These calculated values have been blurred a little, so none is exact

Calculations on W(i) in charge state +6 in crystalline InGaZnO4, with Ga and Zn ordered in rows with approximate HSE06 (remark: In r2SCAN a form with the displaced host atom further from the guest, or the host further rearranged, lies up to 2.0 eV below the lowest compact form) yield a migration enthalpy (along [0 1 0]) of 1.68 eV. With approximate r2SCAN, we obtain for Ta atom at an interstitial site carrying total charge 0 in GaP (zinc-blende, unpaired electrons: 1) (remark: The search reached its limit of time before it had tried every likely hop, so a lower path is likelier than usual; If the spin changes on the way, to 3 unpaired electrons, the barrier in r2SCAN could be as low as 1.66 eV; If the spin changes on the way, to 3 unpaired electrons, the barrier in HSE06 could be as low as 1.70 eV) an activation energy for migration (in all three dimensions) of 2.36 eV.